Estimates, from a fitted model

Columns: ML-estimated band gap energy [eV]; ML-estimated point of fusion [K]
Cd$_{5}$Na$_{2}$P$_{4}$ is 1.1, 1041
CuBa2HoS4 (I-4) is 2.3, 1648
K3Se4 (P42/mbc) is 1.5, 703
Sr$_{3}$Nb$_{0.02}$Sb$_{0.98}$N$_{0.92}$O$_{0.06}$ is 1.1, 1756
Ni$_{0.02}$Mg$_{0.98}$OV$_{0.04}$ is 4.4, 2529
Zn$_{7}$Si$_{2}$H$_{6}$N$_{14}$ (P6$_{3}$, #173) is 3.7, 975
C4S3Br4 is 2.6, 408
NaBV$_{2}$O$_{7}$ (P2$_{1}$/c, #14) is 2.8, 918
LaZn2H7 is 3.3, 784
Rb$_{2}$Te$_{0.25}$Sn$_{0.75}$Br$_{6}$ is 2.3, 820
K$_{6}$Hg$_{0.95}$As$_{0.05}$S$_{4}$ is 2.4, 1029
Y$_{0.4}$In$_{0.6}$Se is 1.1, 1327
CsPb0.55O0.45Br3 is 1.6, 641
scandium mercury oxide Sc2HgO4 is 3.6, 1891
FeMoBrO4 (P4/nmm) is 1.8, 1088
NdAlSnO4 is 3.3, 1548
RbSbP2S6 is 2.8, 786
Hg$_{2}$AgInSe$_{4}$ (I$\bar{4}$2m, #121) is 0.40, 1050
RbKTe is 2.7, 1037
V$_{3}$BiFe$_{3}$O$_{12}$ is 1.4, 1499
CdHg4Te4Se is 0.21, 971
Cs2Ba0.01NaV0.99Cl6 is 2.6, 894
Y$_{3}$Ge$_{0.62}$Si$_{4.38}$N$_{9}$O is 4.1, 2041
Bi$_{2}$Cd$_{4}$Br$_{3}$ is 1.5, 635